| Crystal | Space group | Case | Functional | Mean electron effective mass [m_e] |
|---|---|---|---|---|
| monoclinic Ba₂Zn(PO₄)₂ | C2/m | - | ML-r²SCAN | 0.58 |
| BaSr8Mg3Sb4As4 | P-1 | - | ML-r²SCAN | 0.55 |
| monoclinic Rb₂PaPu₂S₆ | C2/m | - | ML-r2SCAN+rVV10 | 10.5 |
| monoclinic NaAuHfO₃ | P2₁/m | - | ML-r²SCAN | 0.77 |
| triclinic C₄H₆N₄O₇ | P-1 | - | ML-r2SCAN+rVV10 | 9.8 |
| Rb2Ag4S3 | C2/m | - | ML-r²SCAN | 0.259 |
| trigonal Cs₃Tl(SO₄)₂ | P-3m1 | - | ML-r²SCAN | 1.12 |
| trigonal K₂Na₂MnS₂O₁₁ | P321 | - | ML-r²SCAN | 16.2 |
| KRbH2Cl4 | I4/mcm | - | ML-r2SCAN+rVV10 | 0.45 |
| monoclinic K₂Rb₉Se₃Br₄F₁₉ | Cc | - | ML-r2SCAN+rVV10 | 8.2 |
| orthorhombic Cs₂InSb₂ | Pnma | - | ML-r2SCAN+rVV10 | 0.90 |
| monoclinic YTa₂CrW₄O₁₆ | P2₁/m | - | ML-r2SCAN+U | 2.9 |
| tetragonal SrCu₂S₂ | I4/mmm | - | ML-r²SCAN | 0.34 |
| orthorhombic CdGa₃GeN₅ | C222₁ | carriers: electrons | ML-HSE06 with spin-orbit coupling where it matters, over all directions | 0.193 |
| triclinic Zn₂Al₃RhO₈ | P1 | - | ML-r2SCAN+U | 1.27 |
| La2BiCuS5 | Pnma | - | ML-r2SCAN+rVV10 | 1.08 |
| CsAuSe3 | C2/c | - | ML-r2SCAN+rVV10 | 0.53 |
| orthorhombic K₂AuBi | Cmcm | - | ML-r²SCAN | 0.31 |
| triclinic K₂AgSnCl₈ | P-1 | - | ML-r2SCAN+rVV10 | 15.3 |
| tetragonal Pr₂Mn₂O₃Se₂ | I4/mmm | - | ML-r²SCAN | 1.26 |
| monoclinic MnPbF₆ | C2/m | - | ML-r2SCAN+U+rVV10 | 1.90 |
| Ag2HgSiTe2S2 | Fmm2 | - | ML-r²SCAN | 0.153 |
| Cs2InPuS4 | R-3c | - | ML-r2SCAN+rVV10 | 7.8 |
| orthorhombic Mg₂PuN₃ | Pnma | - | ML-r²SCAN | 3.1 |